Machine-learning estimates, not calculations

{"formula": "α-W(100)/rhombohedral NaYS2(10-11) interface", "xc": "estimated r²SCAN+rVV10", "remark": "this method failed a lab check: work of separation", "work of separation [J/m²]": 1.55}
{"formula": "pyrochlore La2Sn2O7(100)/cubic ZnS(100) interface", "xc": "estimated r²SCAN+rVV10", "work of separation [J/m²]": 2.25}
{"formula": "cubic ScSe(100)/B2 TiTc(110) interface", "xc": "estimated r²SCAN+rVV10", "work of separation [J/m²]": 2.21}
{"formula": "hexagonal Zr(10-11)/hexagonal Cr2AlC(10-10) interface", "xc": "estimated r²SCAN+rVV10", "work of separation [J/m²]": 3.36}
{"formula": "tetragonal Co2B(110)/trigonal Ni2In3(10-10) interface", "xc": "estimated r²SCAN+rVV10", "work of separation [J/m²]": 3.25}
{"formula": "L12 HfIr3(110)/orthorhombic BaZnF4(110) interface", "xc": "estimated r²SCAN+rVV10", "remark": "this method failed a lab check: work of separation", "work of separation [J/m²]": 2.14}
{"formula": "P4/mmm TiAl(001) on P42/mnm SnO2(110)", "xc": "estimated r²SCAN+rVV10", "remark": "this method failed a lab check: work of separation", "work of separation [J/m²]": 4.03}
{"formula": "fcc Pb(100)/hexagonal WN(0001) interface", "xc": "estimated r²SCAN+rVV10", "work of separation [J/m²]": 2.76}
{"formula": "Pnma MoO3(100) on P-3m1 MgO2H2(0001)", "xc": "estimated r²SCAN+rVV10", "work of separation [J/m²]": 0.49}
{"formula": "tetragonal CuMnAs(001)/AuCu3-type TmIn3(100) interface", "xc": "estimated r²SCAN+rVV10", "work of separation [J/m²]": 2.54}
{"formula": "Fd-3m Ge(110) on Ibam SiSe2(010)", "xc": "estimated r²SCAN+rVV10", "work of separation [J/m²]": 0.18}
{"formula": "orthorhombic V3B4(110)/hexagonal BN(0001) interface", "xc": "estimated r²SCAN+rVV10", "remark": "this method failed a lab check: work of separation", "work of separation [J/m²]": 0.78}
{"formula": "tetragonal W2B(211)/cubic BaSnO3(100) interface", "xc": "estimated r²SCAN+rVV10", "remark": "this method failed a lab check: work of separation", "work of separation [J/m²]": 2.57}
{"formula": "hexagonal Tm(10-10)/cubic LaNi2(111) interface", "xc": "estimated r²SCAN+rVV10", "work of separation [J/m²]": 2.48}
{"formula": "CsCl-type NdHg(100)/hexagonal Mg(0001) interface", "xc": "estimated r²SCAN+rVV10", "work of separation [J/m²]": 1.52}
{"formula": "α-Ta(100)/α-BiNbO4(110) interface", "xc": "estimated r²SCAN+rVV10", "remark": "this method failed a lab check: work of separation", "work of separation [J/m²]": 3.27}